Estimated by a model fitted to DFT

We ran ML-r2SCAN+rVV10 on the lanthanum monotelluride (100)/HfRu(100) interface and found that its work of separation is 2.9 J/m². We ran ML-r2SCAN+rVV10 on the nickel disilicide (111)/Nb5B6(010) interface and found that its work of separation is 4.1 J/m². When P4/mmm NbIr(101) on F-43m ZnTe(111)A is calculated with ML-r2SCAN+rVV10 (remark: this method failed a lab check: work of separation), the work of separation is 1.7 J/m². We ran ML-r2SCAN+rVV10 on Fm-3m TaN(100) on I-4 Cu2ZnSnSe4(001) (remark: this method failed a lab check: work of separation) and found that its work of separation is 1.7 J/m². We ran ML-r2SCAN+rVV10 on the YGe3(010)/barium indate (100) interface (remark: this method failed a lab check: work of separation) and found that its work of separation is 3.1 J/m². When the LaCu2(10-11)/potassium(110) interface is calculated with ML-r2SCAN+rVV10, the work of separation is 0.7 J/m². When titanium(0001) on top of bismuth oxychloride (001) (matlockite structure) is calculated with ML-r2SCAN+rVV10 (remark: this method failed a lab check: a work of adhesion's change between two substrates), the work of separation is 2.1 J/m². We ran ML-r2SCAN+rVV10 on the indium(001)/Ti3AlC(110) interface and found that its work of separation is 3.1 J/m². When the thorium monotelluride (100)/cobalt monosilicide (100) interface is calculated with ML-r2SCAN+rVV10, the work of separation is 3.8 J/m². We ran ML-r2SCAN+rVV10 on the LiPb(10-11)/polar orthorhombic zirconia(110) interface (remark: this method failed a lab check: work of separation) and found that its work of separation is 1.5 J/m². When potassium(110) on top of nickel disilicide (111) (fluorite structure) is calculated with ML-r2SCAN+rVV10 (remark: this method has passed no lab check, and failed one on pairs that react), the work of separation is 1.2 J/m². We ran ML-r2SCAN+rVV10 on the MgCu2(111)/CsS(010) interface (remark: this method failed a lab check: work of separation) and found that its work of separation is 0.9 J/m².